ML estimates for materials that may not exist.

We ran ML-r2SCAN+rVV10 on the (001) surface of CuAsS2 (Pnma) and found that its VBM depth below vacuum is 5.01 eV.
We ran ML-r2SCAN with HSE06 band edges on EuSi2 on AlGaN2(000-1) (remark: this method failed a lab check) and found that its electron Schottky barrier is 1.77 eV.
When BaCa6Mg2 (C2/m) is calculated with ML-r2SCAN, the Drude plasma frequency is 2.85 eV.
We ran an ML model of the study of adsorption in HSE06 (starting from r2SCAN's structures) on the (20-1) surface plane of CuInAl4Se8 (C2) and found that its H adsorption energy (HSE06) is 0.26 eV.
When TiSn2Te2SeS (R-3m) is calculated with ML-r2SCAN+rVV10, the predicted E_gap is 0.00 eV.
We ran ML-r2SCAN on HgGa2Se4 (mercury gallium selenide) (I-4) and found that its bulk modulus K is 36.9 GPa.
When the β-Al1.5Ga0.5O3/β-AlIn0.25Ga0.75O3 heterojunction (substrate: β-AlGaO3(001)) is calculated with an ML model of a dielectric-dependent hybrid+SOC (remark: this method failed a lab check), the ΔEc (second layer relative to the first layer) is -0.87 eV.
We ran ML-r2SCAN on Li3NpPu2Se6 (C2/m) and found that its effective mass of holes is 1.85 m0.
When FeSn14Pd3O12F6 (P-3m1) is calculated with ML-r2SCAN, the elastic shear modulus is 21.1 GPa.
We ran ML-r2SCAN on Na in Rh at 650 K and found that its free energy change per solute atom on segregation from the bulk to grain boundaries is -0.74 eV.
When olivine Lu2ZnS4 is calculated with ML-r2SCAN, the effective mass of holes is 0.82 m0.
We ran ML-r2SCAN on ZrNi3/Si (110), with interfacial Al and found that its interface energy E_int is 0.15 J/m2.